All values below are estimates from a machine-learned model of what the named method would give, not calculations or measurements. Some random noise has been added.

The ML-HSE06 number for the total binding energy (neutral cluster relative to all its separate neutral parts, positive if bound) of a monovacancy with one Se and one Te substituted in its first shell in Ge (Fd-3m) is 4.6 eV.
Here the pairwise binding energy for a pair of adjacent defects in silicon comprising Se on the Si sublattice and one vanadium atom in an interstitial position (remark: all defects neutral) is given by ML-HSE06 as 0.94 eV.
[ML-r2SCAN+rVV10] The relaxed separation energy per unit area for CuPd(110) deposited over 11.9 atoms of O per square nanometre on rock salt-type VN(001) (remark: this method has passed no lab check, and failed one on pairs that react) is 0.8 J/m2.
Turning to a single Be atom replacing Si at an interface site in the W5Si3/Si(111) stack (remark: an idealized interface), the ML-r2SCAN dopant segregation energy amounts to -1.90 eV.
We report the ML-r2SCAN segregation energy per dopant atom for Al on the Si sublattice at the junction of CuAl and Si(111) (remark: an idealized interface) as -1.41 eV.
At the ML-r2SCAN level, the dopant segregation energy (best interface site relative to the semiconductor interior, negative if the interface is preferred) for Zn on the Si sublattice located at the Si(111)/Mg boundary (remark: an idealized interface) is -1.7 eV.
Modelling an extra N atom between lattice sites at the boundary between Si(001) and a film of LaSn3 (remark: an idealized interface) with ML-r2SCAN, one finds that the interface segregation energy (lowest-energy interface site minus semiconductor bulk site) is -2.7 eV.
Turning to a single C interstitial at the interface of SiGe(001) with an overlayer of Cr (remark: an idealized interface), the ML-r2SCAN interface segregation energy (referenced to the dopant inside the semiconductor, negative if the best interface site attracts it) amounts to -2.8 eV.
The ML-HSE06 sequential binding energy (energy with which the preformed neutral cluster holds one further neutral interstitial) for Pt at an interstitial site added to a vacancy with three Al on neighbouring lattice sites in silicon is about 3.66 eV.
Within the ML-r2SCAN+rVV10 approximation, the impurity-modified work of separation for the Cu(111)-on-orthorhombic perovskite-type LaScO3(100) interface carrying F at a dose of 5.1e14 cm^-2 (remark: this method failed a lab check: a work of adhesion's change between two substrates) takes the value 2.0 J/m2.
Within ML-r2SCAN, the work of separation for olivine-type BeAl2O4(100) covered first with 5.2 atoms of F per square nanometre and then with NiAl(110) (remark: not checked against measurements) comes to about 1.3 J/m2.
The short answer is that the ML-r2SCAN relaxed separation work (lower of the values for leaving the impurity on the film or on the substrate) for the Bi(0001)/NiGe(011) (MnP structure) junction incorporating 7.0 atoms/nm² of S (remark: not checked against measurements) is 0.4 J/m2.
Estimated work of separation for Ni(111) on LiTaO3(11-20) (lithium niobate structure) with H at an areal density of 9.8 nm^-2 between them (remark: not checked against measurements) (ML-r2SCAN): about 0.4 J/m².
In the case of the nearest-neighbour pair of the Mg-on-Si substitution and Bi on the O sublattice in HfSiO4 (remark: all defects neutral), the defect-defect binding energy from ML-HSE06 is 6.12 eV.
ML-HSE06 complex binding energy (sum of the two neutral formation energies minus that of the neutral pair) for the Co_Mg substitutional defect in the first coordination shell of a single Co interstitial in rock-salt MgO: 2.6 eV.
Checked the ML-r2SCAN relaxed separation work (lower of the values for leaving the impurity on the film or on the substrate) for B-ended aluminium diboride-type NbB2(0001) coated with Cd(0001), with C at an areal density of 5.2 nm^-2 at the boundary (remark: not checked against measurements) and got 0.1 J/m2.
Entry for the Gd3Si5 (AlB2 type with ordered vacancies)/Si(110) interface with S occupying one Si site (remark: an idealized interface): ML-r2SCAN segregation energy (final minus initial energy as the dopant leaves the semiconductor interior for the best interface site) = -4.2 eV.
With exchange and correlation described by ML-r2SCAN, the relaxed interfacial work of separation for the Mo(110)/Ru-ended RuSi(111) (caesium chloride structure) junction incorporating 5.1 atoms/nm² of H (remark: not checked against measurements) is 3.0 J/m2.
